Estimates, from a fitted model

Table. ML-estimated incompressibility [GPa].
Ge4Os2Se, 160
ScAl2.97Ga0.03, 90
B2SO6, 37
Rb9Ni3HO7, 29
NaV0.8P0.2Si2O6, 110
Rb2SeBr6, 16
Ni0.93Pt0.4S0.6, 150
AlH2, 22